Surrogate-model predictions

{"compound": "orthorhombic Y3Ge5(001) grown on cubic LiH(100)", "method": "estimated r²SCAN+rVV10", "remark": "this method failed a lab check: work of separation", "work of separation [J/m²]": 0.7}
{"compound": "In(101) on PbWO4(001) (scheelite structure)", "method": "estimated r²SCAN+rVV10", "remark": "this method failed a lab check: a work of adhesion's change between two substrates", "work of separation [J/m²]": 0.5}
{"compound": "Fe(110)/MgWO4(−111) interface", "method": "estimated r²SCAN+rVV10", "remark": "this method failed a lab check: a work of adhesion's change between two substrates", "work of separation [J/m²]": 1.6}
{"compound": "tetragonal Nb5Si3(100) grown on tetragonal In(001)", "method": "estimated r²SCAN+rVV10", "work of separation [J/m²]": 2.5}
{"compound": "hexagonal Zr3Al3C5(0001) grown on tetragonal Zr2Ni(110)", "method": "estimated r²SCAN+rVV10", "work of separation [J/m²]": 3.2}
{"compound": "rhombohedral PtTe(0001) grown on tetragonal Ba2ZrS4(001)", "method": "estimated r²SCAN+rVV10", "remark": "this method failed a lab check: work of separation", "work of separation [J/m²]": 0.4}
{"compound": "trigonal Ta2N(0001) grown on orthorhombic GdAlO3(110)", "method": "estimated r²SCAN+rVV10", "remark": "this method failed a lab check: work of separation", "work of separation [J/m²]": 2.3}
{"compound": "hexagonal BeO(11-20) grown on orthorhombic CrSBr(001)", "method": "estimated r²SCAN+rVV10", "work of separation [J/m²]": 0.2}